Machine-learning estimates, not calculations

ML-predicted r²SCAN+rVV10 run on Pm-3m YZn(111) on P63/mmc MoS2(0001) (remark: this method failed a lab check: work of separation) finished: work of separation = 1.43 J/m²
ML-predicted r²SCAN+rVV10 run on Pnma FeB(210)/Pnma Sb2Se3(100) junction (remark: this method failed a lab check: work of separation) finished: work of separation = 1.12 J/m²